Neural-network predictions

Compound	Symmetry	Theory	Result
BaPdIr	P-6m2	ML-r²SCAN	interband ε2 (1 eV) 11.9
monoclinic La8InGe2	No. 12	ML-r²SCAN	plasmonic quality −ε1/ε2 at 633 nm 0.23
tetragonal V12Ag3Zn	No. 123	ML-r²SCAN	interband ε2 (1 eV) 47.0
monoclinic LiYNb6Ru2C2	No. 12	ML-r²SCAN	elastic constant (C66) 62.7 GPa
orthorhombic AgCd(100) surface	No. 51	ML-r²SCAN	tensile surface stress averaged over directions 1.36 N/m
tetragonal YCoCu	No. 129	ML-r2SCAN+rVV10	vibrational free energy (100 K) 24.1 meV/atom
hexagonal Nb2IrAl3	No. 194	ML-r²SCAN	interband ε2 (1 eV) 37.5
tetragonal Ba3ScAl4	No. 123	ML-r²SCAN	interband ε2 (0.5 eV) 34.7